Approximate values from a learned model for real and hypothetical materials (not simulated directly)

With ML-DFT-r2SCAN, we obtain for Ti$_2$Zn$_2$BN$_5$ (Pbcn) an estimated band gap of 1.2 eV.
Calculations on Cu$_2$HfS$_3$ (C2/m) with ML-DFT-r2SCAN yield a mean electron mass of 0.8 m_e.
Calculations on the In$_{0.4375}$Ga$_{0.5625}$As$_{0.9375}$Sb$_{0.0625}$/GaAsP (6.25% P) heterojunction on a (001) InAs substrate with ML-HSE06 + SOC (remark: this method failed a lab check) yield a hole barrier from the first layer into the second of -0.1 eV.
Calculations on Ca$_2$Rh$_4$GeP$_3$ (P$\bar{4}$m2) with ML-DFT-r2SCAN yield a shear modulus of 54 GPa.